Estimates from a network trained on simulations for possibly hypothetical materials (not calculations)

Formula & Symmetry & Method & Energy separation of the spin-split conduction bands [meV] \\
\hline
AgTlRaSe3 & Pnma & ML-r2SCAN + SOC & 0.0 \\
CuBi$_{2}$S$_{3}$ & P-1 & ML-r2SCAN + SOC & 0.0 \\
Ca$_{3}$SiO & Imma & ML-r2SCAN + SOC & 0.0 \\
MgRbCsBr$_{4}$ & P2$_{1}$/m & ML-r2SCAN + SOC & 0.0 \\
AlScPb$_{2}$Se$_{5}$ & Cmc2$_{1}$ & ML-r2SCAN + SOC & 29.6 \\
SrLi$_{4}$N$_{2}$ & I4$_{1}$/amd & ML-r2SCAN + SOC & 0.0 \\
Sb$_{13}$H$_{10}$BrNO & P-1 & ML-r2SCAN + SOC & 0.0 \\
KLa2AuS4 & Cmcm & ML-r2SCAN + SOC & 0.0 \\
Li2Bi3O4F3 & P212121 & ML-r2SCAN + SOC & 60.9 \\
Bi2Se2O5(SeO3)2 & P21/c & ML-r2SCAN + SOC & 0.0 \\
CdK$_{2}$GeCl$_{6}$ & R-3 & ML-r2SCAN + SOC & 0.0 \\
Tl$_{2}$AlPSe$_{4}$S$_{5}$ & C2/c & ML-r2SCAN + SOC & 0.0 \\
Ca$_{2}$O$_{3}$ & P2$_{1}$/c & ML-r2SCAN + SOC & 0.0 \\
CuSc$_{2}$TlS$_{4}$ & Cmcm & ML-r2SCAN + SOC & 0.0 \\
ZrGaNaCl$_{6}$ & P-31c & ML-r2SCAN + SOC & 0.0 \\
HgPbK$_{2}$Cl$_{6}$ & R-3 & ML-r2SCAN + SOC & 0.0 \\
AgInSe$_{2}$O$_{8}$ & I4/mmm & ML-r2SCAN + SOC & 0.0 \\
Cs2ZnSe2 & Pbam & ML-r2SCAN + SOC & 0.0 \\
Nb$_{2}$SiSe$_{4}$ & P2$_{1}$/c & ML-r2SCAN + SOC & 0.0 \\
Pa$_{2}$BaSe$_{6}$ & C2/m & ML-r2SCAN + SOC & 0.0 \\
C10H24Tl2I6P2 & P-1 & ML-r2SCAN + SOC & 0.0 \\
LiSi$_{2}$N$_{2}$H$_{11}$ & P2$_{1}$/c & ML-r2SCAN + SOC & 0.0 \\
SiSCl$_{2}$ & Pna2$_{1}$ & ML-r2SCAN + SOC & 0.0 \\
InAl$_{3}$Cs$_{6}$As$_{6}$ & P-42m & ML-r2SCAN + SOC & 0.1 \\
KGeI$_{3}$ & P2$_{1}$2$_{1}$2$_{1}$ & ML-r2SCAN + SOC & 12.1 \\
C$_{14}$H$_{12}$Cl$_{3}$N$_{5}$Os & C2/c & ML-r2SCAN + SOC & 0.0 \\
BiGdSrBaSe$_{6}$ & R-3m & ML-r2SCAN + SOC & 0.0 \\
C$_{8}$H$_{6}$ClN & P-1 & ML-r2SCAN + SOC & 0.0 \\
Sr$_{4}$N$_{2}$Te & Cmcm & ML-r2SCAN + SOC & 0.0 \\
K$_{5}$FrF$_{6}$ & C2/m & ML-r2SCAN + SOC & 0.0 \\
AlS & R3m & ML-r2SCAN + SOC & 0.0 \\
NbAg$_{2}$RbF$_{8}$ & P2/m & ML-r2SCAN + SOC & 0.0 \\